Machine-learning estimates, not calculations

[ML-predicted r2SCAN+rVV10] Ta (110)/Li2O (110) interface (remark: this method failed a lab check: a work of adhesion's change between two substrates): ideal work of separation (W_sep) = 2.05 J/m2